Rough figures, taken from calculations and perturbed at random.

Property: transition level below conduction band (-3/-5); system: the complex formed by an interstitial hydrogen atom and a vacancy on the hafnium sublattice in baddeleyite-type HfO₂ (remark: the host may rearrange around v_Hf–H_i(-5); v_Hf–H_i(-5) may not be converged); approximate HSE06 value: 0.23 eV.
The table lists the approximate r²SCAN energy relative to the main interface site (in place of Si, in the sixth atomic layer of Si) for the Si₀.₅Ge₀.₅/Si(001) heterojunction with As on an interfacial Ge or Si site (1.69 x 10^14 cm^-2) (remark: the alloy is an ordered stand-in) as about 0.06 eV.
The approximate r²SCAN value of the upper bound on the migration barrier (in all three dimensions) for F migration by the vacancy mechanism in Ga2O3 (C2/m, β-phase, on O's site, paired with a vacancy of O, charge +1) is about 3.97 eV.
The entry for InOCl on SiH (remark: this method failed a lab check: barrier for holes) records the approximate r2SCAN+rVV10 with HSE06 band edges hole barrier from the lower sheet into the upper as about 3.2 eV.
Modelling C on N's site next to C on Si's site in beta-Si3N4 (P63/m) with approximate r²SCAN, one finds that the lowest energy found relative to the nearest pair (charge -1, 3.58 Å apart) is about 1.19 eV.
The value we adopt for the approximate HSE06 segregation energy (from the interior of In0.5Ga0.5As) of interstitial Cu at the In₀.₅Ga₀.₅As/InP(001) interface (1.43 x 10^14 cm^-2) is about 0.1 eV.
In this work, the vacancy formation energy for Zn migration by the vacancy mechanism in Pt (Fm-3m, fcc, on Pt's site, paired with a vacancy of Pt) at the approximate r²SCAN level is 0.60 eV.
For the metastable transition level below conduction band (+1/0) for the complex formed by a vacancy on the oxygen sublattice and magnesium replacing aluminum in θ-Al₂O₃ (C2/m), the approximate HSE06 value is about 3.07 eV.
Checked the approximate r²SCAN activation energy of diffusion for vacancy-mediated titanium diffusion on the molybdenum sublattice in bcc Mo (Im3̄m) and got about 4.7 eV.
In this work, the hole barrier for an Au₃Mo gate on amorphous HfSiO₄ (remark: a learned potential made the glass; doubtful) at the approximate r2SCAN with HSE06 band edges level is about 3.79 eV.
Entry for the complex formed by nitrogen replacing oxygen and nitrogen replacing oxygen in ZrSiO₄ (I4₁/amd) (remark: N_O–N_O(+4) may not be converged; the host may rearrange around N_O–N_O(+3); the host may rearrange around N_O–N_O(+4)): approximate PBE0 transition level above valence band (+4/+3) = 0.7 eV.
The approximate HSE06 result for the metastable transition level below conduction band (+1/0) of the complex formed by strontium replacing hafnium and strontium replacing hafnium in ferroelectric orthorhombic HfO₂ is about 5.58 eV.
The approximate r2SCAN+rVV10 with HSE06 band edges value of the electron barrier for the interface between Sn(100) and ZrO₂(101) (tetragonal zirconia structure) is about 1.72 eV.
In the case of F on O's site next to a vacancy of O in bixbyite In2O3 (Ia-3), the lowest energy found relative to the nearest pair (charge +3, 4.33 Å apart) from approximate r²SCAN is about 0.11 eV.
